| Formula | Symmetry | System | Theory | Surface energy σ [J/m²] |
|---|---|---|---|---|
| K2ZnGeTe4 | I-4 | (100) surface | ML-r2SCAN | 0.20 |